Surrogate-model predictions

Compound  Symmetry  Case  Theory  Result
orthorhombic YF3  -  Ca(i)^+2  ML-predicted HSE06  energy barrier for diffusion (excluding formation) 1.56 eV
AlAs  -  O_As with a neighbouring V_As in the -2 charge state, zinc-blende  ML-estimated r2SCAN  kinetic barrier to long-range diffusion 2.69 eV
GeO2  P42/mnm  vacancy-mediated Sr diffusion, rutile, on Ge's site, paired with a vacancy of Ge, charge -6  estimated HSE06  migration energy 2.61 eV
bixbyite In2O3  -  Pt interstitial carrying total charge 0  ML-predicted r2SCAN  activation energy for migration 1.35 eV